{"compound": "amorphous Ta85Zr10B5 oxide", "method": "ML-r2SCAN+rVV10", "remark": "a learned potential made the glass", "modulus of elasticity in tension [GPa]": 93}